# Surrogate-model predictions for materials that may not exist

Q: What does ML-r2SCAN+rVV10 give for InBiS3 [I4/m] (remark: without LO-TO splitting)?
A: The highest optical phonon frequency at Γ is 324 1/cm.

Q: What does ML-r2SCAN meta-GGA give for magnesium difluoride [Pn-3m] (remark: without LO-TO splitting)?
A: The highest optical phonon frequency at Γ is 460 1/cm.

Task: estimate the ML-r2SCAN meta-GGA result for SiCa4N4H10 [P21] (remark: without LO-TO splitting).
Answer: highest optical phonon frequency at Γ 3287 1/cm

Q: What does ML-r2SCAN meta-GGA give for CaBi4O8 [P-1] (remark: without LO-TO splitting)?
A: The highest optical phonon frequency at Γ is 575 1/cm.

Q: What does ML-r2SCAN meta-GGA give for Sr2PtO4 [Pbam] (remark: without LO-TO splitting)?
A: The highest optical phonon frequency at Γ is 574 1/cm.

Task: estimate the ML-r2SCAN+U result for Cs2MgV8Si16O46 [P1] (remark: without LO-TO splitting).
Answer: highest optical phonon frequency at Γ 1195 1/cm

Q: What does ML-r2SCAN meta-GGA give for SrIrClF9 [P1] (remark: without LO-TO splitting)?
A: The highest optical phonon frequency at Γ is 730 1/cm.

Q: What does ML-r2SCAN meta-GGA give for Ca2GaAsO6 [P21/c] (remark: without LO-TO splitting)?
A: The highest optical phonon frequency at Γ is 775 1/cm.

Task: estimate the ML-r2SCAN meta-GGA result for KHTi3O2 [P21/c] (remark: without LO-TO splitting).
Answer: highest optical phonon frequency at Γ 1243 1/cm

Q: What does ML-r2SCAN+rVV10 give for Rb2Ag2UTe4 [C2/m] (remark: without LO-TO splitting)?
A: The highest optical phonon frequency at Γ is 163 1/cm.

Task: estimate the ML-r2SCAN meta-GGA result for CaCrC [P4/nmm] (remark: without LO-TO splitting).
Answer: highest optical phonon frequency at Γ 648 1/cm

Task: estimate the ML-r2SCAN meta-GGA result for YPb3SeS3 [R-3m] (remark: without LO-TO splitting).
Answer: highest optical phonon frequency at Γ 236 1/cm

Task: estimate the ML-r2SCAN meta-GGA result for Ca5FeP4 [Cm] (remark: without LO-TO splitting).
Answer: highest optical phonon frequency at Γ 338 1/cm

Q: What does ML-r2SCAN+U give for MnInF5 [C2/c] (remark: without LO-TO splitting)?
A: The highest optical phonon frequency at Γ is 572 1/cm.

Q: What does ML-r2SCAN meta-GGA give for Ba5AuP [P21/m] (remark: without LO-TO splitting)?
A: The highest optical phonon frequency at Γ is 168 1/cm.

Task: estimate the ML-r2SCAN0 result for BaGa2O(BO3)2 [R32] (remark: without LO-TO splitting).
Answer: highest optical phonon frequency at Γ 1341 1/cm

Q: What does ML-r2SCAN+rVV10 give for RaCaS2 [R-3m] (remark: without LO-TO splitting)?
A: The highest optical phonon frequency at Γ is 268 1/cm.

Q: What does ML-r2SCAN meta-GGA give for La2O2Te [I4/mmm] (remark: without LO-TO splitting)?
A: The highest optical phonon frequency at Γ is 429 1/cm.

Q: What does ML-r2SCAN meta-GGA give for Zn3BiRh3Au [P2] (remark: without LO-TO splitting)?
A: The highest optical phonon frequency at Γ is 224 1/cm.

Q: What does ML-r2SCAN meta-GGA give for dimagnesium titanate [Imma] (remark: without LO-TO splitting)?
A: The highest optical phonon frequency at Γ is 713 1/cm.

Q: What does ML-r2SCAN meta-GGA give for Zn3GaB6PO12 [R3m] (remark: without LO-TO splitting)?
A: The highest optical phonon frequency at Γ is 1127 1/cm.

Q: What does ML-r2SCAN meta-GGA give for BaVHO2 [P2_12_12_1] (remark: without LO-TO splitting)?
A: The highest optical phonon frequency at Γ is 1454 1/cm.

Q: What does ML-r2SCAN meta-GGA give for Zr3AsC3 [R-3] (remark: without LO-TO splitting)?
A: The highest optical phonon frequency at Γ is 798 1/cm.

Task: estimate the ML-r2SCAN+rVV10 result for CsInS2 [P3m1] (remark: without LO-TO splitting).
Answer: highest optical phonon frequency at Γ 313 1/cm

Q: What does ML-r2SCAN meta-GGA give for MnSb [Pnma] (remark: without LO-TO splitting)?
A: The highest optical phonon frequency at Γ is 222 1/cm.

Task: estimate the ML-r2SCAN meta-GGA result for Mg4V2O9 [P-3c1] (remark: without LO-TO splitting).
Answer: highest optical phonon frequency at Γ 799 1/cm

Task: estimate the ML-r2SCAN meta-GGA result for NbMnB3 [Cmcm] (remark: without LO-TO splitting).
Answer: highest optical phonon frequency at Γ 842 1/cm

Q: What does ML-r2SCAN meta-GGA give for FeSn2(CN)6 [Cc] (remark: without LO-TO splitting)?
A: The highest optical phonon frequency at Γ is 2226 1/cm.

Q: What does ML-r2SCAN+U give for Ca2MnCrO6 [P-1] (remark: without LO-TO splitting)?
A: The highest optical phonon frequency at Γ is 752 1/cm.

Q: What does ML-r2SCAN meta-GGA give for TaVCo18Cu3P13 [P-6m2] (remark: without LO-TO splitting)?
A: The highest optical phonon frequency at Γ is 482 1/cm.

Task: estimate the ML-r2SCAN meta-GGA result for Nb9Cr4Si7PdRu6 [P-3m1] (remark: without LO-TO splitting).
Answer: highest optical phonon frequency at Γ 389 1/cm

Q: What does ML-r2SCAN meta-GGA give for ZrTi2Ni9 [R-3m] (remark: without LO-TO splitting)?
A: The highest optical phonon frequency at Γ is 311 1/cm.